# Machine-learning estimates for possibly hypothetical materials

Rh$_3$Ru$_3$V$_2$NbTa$_3$ (I4/mmm) / ML-r2SCAN / estimated band-gap energy 0.00 eV
amorphous Ti51Y24Cu16Hf9 oxide / ML-r2SCAN+rVV10 (remark: a learned potential made the glass) / Young's modulus 120 GPa
amorphous Zn55In23Ga22 oxide / ML-r2SCAN+rVV10 (remark: a learned potential made the glass) / Young's modulus 98 GPa
YFeCa$_2$O$_5$ (Pnma) / ML-r2SCAN+U / shear modulus 61 GPa
cubic Au₃NbTe₄ (P4̄3m), Dy at the Au position / ML-HSE06 (remark: further charges may be stable; 4f levels left out) / (+1/0) CTL above the VBM 0.82 eV
AgYS$_2$ (R$\bar{3}$m) / ML-HSE06 / electronic part of the relative permittivity (ε$_{el}$) 5.53
C$_6$H$_4$N$_6$(001) surface (P2$_1$/c), from the bulk band edges / ML-r2SCAN+rVV10 / ionization potential 6.57 eV
Au$_5$IrMg$_6$ (Pmn2$_1$) / ML-r2SCAN / ω$_p$ 5.89 eV
Zn$_2$Ti$_6$La$_3$Si$_5$N(010) surface (P$\bar{1}$) / ML-r2SCAN / E$_{vac}$ − E$_F$ 3.24 eV
Al$_3$Te$_5$ (Pnnm) / ML-r2SCAN+rVV10 / orientation-averaged linear expansion coefficient α(300 K) 10.8 10⁻⁶/K
amorphous silicon-arsenic-selenium (17 at.% Si, 29 at.% As and 54 at.% Se) / ML-r2SCAN+rVV10 (remark: a learned potential made the glass) / energy of formation from the elements -0.20 eV atom⁻¹
Ni$_6$Ba$_3$Si$_2$ (P6/mmm) / ML-r2SCAN / incompressibility 69 GPa
gallium in copper at 800 K / ML-r2SCAN / free energy of grain boundary segregation -0.22 eV
a-Si-Ge-B-O (cation ratio Si:Ge:B = 60:24:16) / ML-r2SCAN+rVV10 (remark: a learned potential made the glass) / Young's modulus 52.5 GPa
MgSe (Fm-3m), Fe on Mg's site, in the growth that favours it most / ML-r2SCAN with HSE06 band edges (remark: further charges may be stable) / formation energy (E$_F$ = E$_g$/2) 0.59 eV
MgAg$_{24}$Si$_7$O$_{32}$ (R3) / ML-r2SCAN / shear modulus 21.9 GPa
amorphous gallium-antimony-tellurium (40 at.% Ga, 8 at.% Sb and 52 at.% Te) / ML-r2SCAN+rVV10 (remark: a learned potential made the glass) / Young's modulus 33.1 GPa
AuInCa$_2$(10$\bar{1}$) surface (P2$_1$/m) / ML-r2SCAN / surface energy per unit area 0.63 J m⁻²
2L-V$_2$S$_2$O$_7$F$_2$ / ML-r2SCAN+rVV10 (remark: this method failed a lab check) / work of separation 0.399 J m⁻²
CaSrYZn4Zr3 (F-43m) / ML-r2SCAN / E$_f$ -0.15 eV atom⁻¹
YRbTeSe(01$\bar{1}$5) surface (R3m), from the bulk band edges / ML-r2SCAN+rVV10 / ionization potential 4.32 eV
Cmc21 MoP2(111) on Pbam Ca2SnO4(101) / ML-r2SCAN+rVV10 with HSE06 band edges (remark: this method failed a lab check) / Φ$_{Bn}$ 1.05 eV
crystalline WAlC$_2$–a-HfO$_2$ interface, with 2 O/nm² at the interface / ML-r2SCAN (remark: a learned potential made the glass) / W$_{sep}$ (unrelaxed) 3.20 J m⁻²
BiOCl monolayer on a Cr (110) electrode / ML-r2SCAN+rVV10 / W$_{ad}$ (unrelaxed) 1.52 J m⁻²
SrFeNi (Imma) / ML-r2SCAN, quasi-harmonic to first order / α$_V$/3 at 300 K (r2SCAN) 17.1 10⁻⁶/K
Fe$_3$Tl$_2$F$_8$ (C2/m) / ML-r2SCAN+U / electron effective mass m* 0.67 m_0
amorphous Y69As27Ta4 oxynitride with 30% N / an ML model of a learned potential / volumetric mass density 5.09 g/cm3
a-Hf$_{23.5}$La$_{9.8}$Si$_{5.9}$O$_{35.3}$N$_{25.5}$ / ML-r2SCAN+rVV10 (remark: a learned potential made the glass) / energy of formation from the elements -2.76 eV atom⁻¹
ordered ErAl$_{0.5}$In$_{10.5}$Sb$_{12}$ (F$\bar{4}$3m) / ML-r2SCAN+rVV10 / orientation-averaged linear expansion coefficient α(300 K) 4.7 10⁻⁶/K
Ca5ZnO6 (C2/m), (001) surface / ML-r2SCAN / ionization potential 4.65 eV
AlAs/InAsP (P fraction 0.5) heterojunction (substrate: AlP$_{0.3125}$Sb$_{0.6875}$(110)) / ML-HSE06 + spin-orbit coupling (remark: this method failed a lab check) / valence-band edge of AlAs above that of InAs$_{0.5}$P$_{0.5}$ -0.21 eV
Ir(001) on SiC(11−20) (4H structure) / ML-r2SCAN+rVV10 (remark: this method failed a lab check) / work of separation 4.23 J m⁻²